Estimates from a network trained on simulations for possibly hypothetical materials

crystal; functional; dens. [g cm⁻³]
a-Ga0.04Ge0.35Si0.18Te0.43; an ML model of a learned potential; 4.80
a-Si0.31As0.18S0.51; an ML model of a learned potential; 2.10
amorphous Ti50Al28As22 oxide; an ML model of a learned potential; 3.81
a-Si0.69Al0.19Ta0.12O1.97; an ML model of a learned potential; 2.85
a-Ge0.06As0.31Te0.63; an ML model of a learned potential; 5.39
a-Ge0.28Si0.05Te0.57Se0.1; an ML model of a learned potential; 4.98
amorphous Sb18Ge10Si13Te59; an ML model of a learned potential; 5.17
a-Ta0.55Si0.22Sc0.12Mg0.11O2.1; an ML model of a learned potential; 5.47
amorphous Si44Ta38Mg10Ti8 oxide; an ML model of a learned potential; 4.34
amorphous Si54Sc46 oxynitride with 21% N; an ML model of a learned potential; 3.10
amorphous Ge30Se46Te24; an ML model of a learned potential; 4.45
amorphous germanium lanthanum zirconium oxynitride (La/(Ge+La+Zr) = 0.14, Zr/(Ge+La+Zr) = 0.08, N/(N+O) = 0.2); an ML model of a learned potential; 4.40
amorphous Sb83Ti17 oxide; an ML model of a learned potential; 4.38
a-Ga0.08Se0.92; an ML model of a learned potential; 4.16
amorphous silicon lanthanum magnesium oxynitride (La/(Si+La+Mg) = 0.34, Mg/(Si+La+Mg) = 0.14, N/(N+O) = 0.34); an ML model of a learned potential; 4.33
amorphous Ti71S29 oxide; an ML model of a learned potential; 3.72
amorphous silicon titanium magnesium oxynitride (Ti/(Si+Ti+Mg) = 0.1, Mg/(Si+Ti+Mg) = 0.07, N/(N+O) = 0.33); an ML model of a learned potential; 2.67
a-Si0.83Sc0.17O1.92; an ML model of a learned potential; 2.35
amorphous Ge19Sb7Ga12Te62; an ML model of a learned potential; 5.42
a-Ge0.07As0.12Te0.19Se0.62; an ML model of a learned potential; 4.49
amorphous germanium aluminum yttrium oxynitride (Al/(Ge+Al+Y) = 0.44, Y/(Ge+Al+Y) = 0.04, N/(N+O) = 0.06); an ML model of a learned potential; 3.48
a-Ga0.08Ge0.17As0.44Te0.31; an ML model of a learned potential; 5.05
a-Si0.56Sc0.22Ta0.22O2; an ML model of a learned potential; 3.67
amorphous La51U30Ti11Si8 oxide; an ML model of a learned potential; 5.21